Learned estimates of DFT results for real and hypothetical materials:

Crystal; Symmetry; Theory; Formation energy from the elements [eV/atom]
Sr13Co13O37; P1; ML-r2SCAN+U; -2.00
Ag2SbPS4; Imma; ML-DFT (r2SCAN); -0.10
Sr2Y3Ge3; P63/mcm; ML-DFT (PBEsol); -0.71
PdGeS3; C2/m; ML-r2SCAN+rVV10; -0.43
LuAuSe2; P63/mmc; ML-r2SCAN+rVV10; -1.24
CdAl2SiAs4; I-42m; ML-HSE06+D3; -0.36
C13H9BF2N2S; Cc; ML-r2SCAN+rVV10; -0.26
C18H20N2O4S2; P-1; ML-r2SCAN+rVV10; -0.18
RbRh2Ir2; C2/m; ML-DFT (r2SCAN); 0.14
Ag4Ge3S8; P213; ML-DFT (r2SCAN); -0.30
Ta2Ru3Sn; P63/mmc; ML-DFT (r2SCAN); -0.13
Mg5Be11Zn2O18; I-43m; ML-DFT (PBEsol); -2.60
K3LiY3BiF16; P-1; ML-DFT (r2SCAN); -3.69
Zr3Sc2Cu12SbO13; P-4m2; ML-r2SCAN+U; -1.90
ZnTaW3Cd; P4/nmm; ML-DFT (r2SCAN); 0.03
C15InN16; R3m; ML-HSE06+D3; 0.26
SrSiBO4F; P21/c; ML-DFT (r2SCAN); -3.20
SrSnBiPd2; P-43m; ML-r2SCAN+rVV10; -0.62
YCoIrGe2; I-4m2; ML-DFT (r2SCAN); -0.69
MgCu3Ge4Au8; P4/mmm; ML-DFT (r2SCAN); 0.00
TiCu3; P-6m2; ML-DFT (r2SCAN); -0.04
Ag2ScRuO5; P1; ML-DFT (r2SCAN); -1.52
Ba7FeTa16Se48; C2; ML-DFT (PBEsol); -0.97
Nb6AuGa; Pm-3; ML-DFT (r2SCAN); -0.18
AgMg2GaO4; I-42m; ML-DFT (r2SCAN); -2.10
PbBiSe2F; C2/m; ML-hybrid DFT (HSE06); -0.96
Rb6SnBr8; R-3; ML-r2SCAN+rVV10; -1.75
Al3Cr2NiIr10; R-3m; ML-DFT (r2SCAN); -0.40
NiSnS3; P21/m; ML-r2SCAN+rVV10; -0.42
SrSnF4; P-1; ML-DFT (r2SCAN); -3.31
gamma-Er2Si2O7; -; ML-r2SCAN+rVV10; -3.58
Y5PTe5; C2/m; ML-r2SCAN+rVV10; -1.72